These calculated values have been blurred a little, so none is exact

α-quartz GeO2 in P3121, N on O's site next to Si on Ge's site / approximate HSE06 hybrid DFT / pairing energy for N<sub>O</sub>′ + Si<sub>Ge</sub><sup>×</sup> → (N<sub>O</sub>-Si<sub>Ge</sub>)′ (positive = bound) -0.49 eV
HfO<sub>2</sub> in Pca2<sub>1</sub>, V<sub>O</sub>–N<sub>O</sub> center / approximate HSE06 hybrid DFT (remark: a level of N_O–v_O may be missing) / pairing energy for N<sub>O</sub>′ + V<sub>O</sub><sup>×</sup> → (N<sub>O</sub>-V<sub>O</sub>)′ (positive = bound) 0.04 eV
beta-Si3N4 in P63/m, Mg on Si's site next to P on Si's site / approximate HSE06 hybrid DFT / pairing energy for Mg<sub>Si</sub>′′ + P<sub>Si</sub><sup>•</sup> → (Mg<sub>Si</sub>-P<sub>Si</sub>)′ (positive = bound) 1.2 eV
HfZrO4 in Pc, Ga on Hf's site next to Y on Hf's site, an ordered alloy / approximate HSE06 hybrid DFT (remark: the host may rearrange around Ga_Hf–Y_Hf(+2); the host may rearrange around Ga_Hf(+1); the host may rearrange around Y_Hf(+1)) / pairing energy for Ga<sub>Hf</sub><sup>•</sup> + Y<sub>Hf</sub><sup>•</sup> → (Ga<sub>Hf</sub>-Y<sub>Hf</sub>)<sup>••</sup> (positive = bound) 0.76 eV